Estimates for ideal, clean interfaces

compound & theory & remark & separation work [J m⁻²] \\
\hline
Fm-3m TaC(100) on P4/nmm ThOSe(001) & ML-r2SCAN+rVV10 & this method failed a lab check: work of separation & 0.68 \\
Fm-3m NbC(100) on Pm-3m SrHg(110) & ML-r2SCAN+rVV10 & - & 1.36 \\